ML-r²SCAN gives LaGd15O24 (C2) a maximum thickness-shear-mode (TSM) coupling coefficient k² of 0.0 %.
ML-r²SCAN predicts that ordered Mg1.5Hg1.5P4S13 (Cm, No. 8) has a maximum thickness-shear-mode (TSM) coupling coefficient k² of 1.8 %.